# ML estimates for known or invented materials (not first-principles results)

Q: What does ML-r²SCAN+rVV10 give for cubic CrN(100) with a cubic MgAu(100) overlayer (remark: this method failed a lab check)?
A: The work of separation is 1.63 J/m².

Q: What does ML-r²SCAN+rVV10 with HSE06 band edges give for Pnma Sb2Se3(100) on P21/m Bi2In4S9(101), fit 2?
A: The valence offset (film less substrate) is 0.35 eV.